Properties predicted by machine learning for materials that may not exist (not calculations):

With ML-HSE06, we obtain for a (210) slab of orthorhombic AgLaBaSe3 (Pnma) (from the bulk band edges) an ionization energy of 5.1 eV.

Calculations on a (102) slab of monoclinic TaKS5 (P21/c) (from the bulk band edges) with ML-r2SCAN yield an ionization energy of 4.9 eV.

Calculations on a (010) slab of orthorhombic ZnCdO2 (Pmc21) (from the bulk band edges) with ML-HSE06 yield an ionization energy of 6.6 eV.

Calculations on a (110) slab of orthorhombic CoSrO2 (Cmcm) (from the bulk band edges) with ML-HSE06 yield an ionization energy of 3.2 eV.

With ML-r²SCAN+U, we obtain for a (201) slab of monoclinic GaNaGe2O6 (Cm) (from the bulk band edges) an ionization energy of 8.0 eV.

With ML-r2SCAN, we obtain for a (02-21) slab of rhombohedral CaSe7P12 (R-3) (from the bulk band edges) an ionization energy of 5.7 eV.

Calculations on the (011) surface of Rb2ZnCl4 (Pnma) (from the bulk band edges) with ML-r2SCAN yield an ionization energy of 6.9 eV.

Calculations on a (100) slab of triclinic HgAg3Cd2P3S9 (P-1) (from the bulk band edges) with ML-r2SCAN yield an ionization energy of 6.0 eV.

With ML-HSE06, we obtain for the (11-20) surface of BeAlAsTe (R3m) (from the bulk band edges) an ionization energy of 5.6 eV.

Calculations on a (112) slab of tetragonal Sn2LiNaK2S4 (I-42m) (from the bulk band edges) with ML-r²SCAN+rVV10 yield an ionization energy of 4.0 eV.

Calculations on the (113) surface of K3Ca2PaS6 (C2/m) (from the bulk band edges) with ML-HSE06 yield an ionization energy of 5.5 eV.

Calculations on a (110) slab of cubic copper niobium selenide (P-43m) (from the bulk band edges) with ML-r2SCAN yield an ionization energy of 4.8 eV.